ML estimates for possibly hypothetical materials (not simulated directly):

formula & symmetry & method & result \\
\hline
CrNiO$_{4}$ & C2/m & ML-HSE06 & electronic permittivity 4.69 \\
barium oxide & P6$_{3}$/mmc & ML-r2SCAN & electronic permittivity by r2SCAN 3.98 \\
LuSc7S12 & Cmmm & ML-HSE06 & electronic permittivity 6.47 \\
In$_{4}$Te$_{3}$S$_{3}$ & P$\bar{4}$3m & ML-r²SCAN and r²SCAN+rVV10 & electronic permittivity 7.36 \\
LaNb$_{7}$O$_{19}$ & P321 & ML-r²SCANh & electronic permittivity 5.50 \\
Rb$_{2}$PdC$_{2}$ & P$\bar{3}$m1 & ML-HSE06 & electronic permittivity 4.38 \\
silver dichromate & C2/m & ML-r2SCAN & electronic permittivity by r2SCAN 6.32 \\
InGaSe$_{3}$ & R3m & ML-r2SCAN & electronic permittivity by r2SCAN 7.66 \\